Formula	Space group	System	Theory	Remark	Result
MoCaON2	P1	-	ML-HSEsol	-	predicted energy gap 1.7 eV
Cu4Bi4S9	Pnma	-	ML-r2SCAN+U and PBEsol+U	-	static dielectric constant κ 37
Al2Sr3As4	C2/c	silicon at the aluminum position (Si_{Al})	ML-r2SCAN+rVV10 with HSE06 band edges	further charges may be stable	charge-state transition level (+/0) referenced to the VBM 1.5 eV
Ca3GeSe2S2	R-3m	at 300 K	ML-r2SCAN+rVV10	-	isotopically pure lattice thermal conductivity 1.9 W/(m K)
GaKH2	Pnma	-	ML-r2SCAN	-	hole eff. mass 0.6 m0
C8H8O2	P21/c	carbon hopping between interstitial positions, ion charge: 1, path: the easiest	ML-HSE06 on a learned potential's paths	-	activation barrier for hopping 0.7 eV
iridium	Fm-3m	dilute Sc solute	ML-r2SCAN	-	solution enthalpy referenced to the pure solute element -2.4 eV
Ni3Mn3Te2O16	Cm	-	ML-r2SCAN+U	-	average electron effective mass 3 m0
Ge(111) covered by Ta3Sn	-	-	ML-r2SCAN	-	areal energy density of the interface 0.7 J/m²
monolayer SnS2 on ZrTe2	-	-	ML-r2SCAN+rVV10	-	unrelaxed work of adhesion 0.2 J/m²
magnesium zirconium trioxide	R-3	-	ML-HSE06	-	electronic part of the relative permittivity (εel) 3.7
Ga2CoSe4	I-42m	-	ML-r2SCAN+rVV10	-	predicted energy gap 1.2 eV
amorphous Si36Zn33Zr16B15 oxide	-	-	ML-r2SCAN+rVV10	a learned potential made the glass	ΔE_form -2.6 eV atom⁻¹
a-B0.5P0.5O0.91N0.39/GaN insulator-semiconductor interface	-	-	ML-r2SCAN with hybrid band edges	a learned potential made the glass; this method failed a lab check	conduction band offset (CBO, the insulator relative to the semiconductor) 4.3 eV
TaCsS4	Cm	-	ML-r2SCAN	-	hole eff. mass 2.5 m0
MoGa6O12(0001) slab	R-3	-	ML-r2SCAN	-	E_vac − E_VBM 7.6 eV
TiNb3O6(10-11) (R-3)/AlP(111)A (F-43m) interface, fit 2	-	-	ML-r2SCAN+rVV10 with HSE06 band edges	-	VBM of the film relative to the substrate 0.0 eV
SiTeO	P4332	-	ML-r2SCAN+rVV10	-	average linear thermal expansivity at T = 300 K 13 10⁻⁶/K
amorphous Ge–Si–Te (7 at.% Ge, 31 at.% Si and 62 at.% Te)	-	-	an ML model of a learned potential	-	specific mass 4.3 g/cm³
GaAs0.5Sb0.5/Al0.25Ga0.75As0.625Sb0.375 interface on GaAs(110)	-	-	ML-HSE06 + SOC	this method failed a lab check	CBM of the second layer relative to the first layer 0.1 eV
AlN(10-10) (P63mc) contacted by Co2FeSi(111) (Fm-3m), fit 2	-	-	ML-r2SCAN+rVV10 with HSE06 band edges	this method failed a lab check	Schottky barrier Φn 2.8 eV
crystalline Hf3AlC4 on amorphous Al2O3 with 7 O/nm² between them	-	-	ML-r2SCAN	a learned potential made the glass	unrelaxed W_sep 1.8 J/m²
In2AlCuSe6(001) slab	Pbca	-	ML-RPBE	-	energy of adsorption of CO (GGA-RPBE) -0.1 eV
CsTlZrTe3	P21/c	-	ML-r2SCAN	-	formation energy from the elements -1.0 eV atom⁻¹